Surrogate-model predictions

crystal	system	method	result
m-ZrO2	substitutional As on the Zr site adjacent to an O-on-Zr antisite	surrogate HSE06	binding energy (positive if they attract) (Fermi level at the conduction band's bottom) -0.5 eV
cuprite (Cu2O)	substitutional S on the O site adjacent to the H interstitial	ML-estimated HSE06	binding energy (positive if they attract) (between neutral defects) -0.06 eV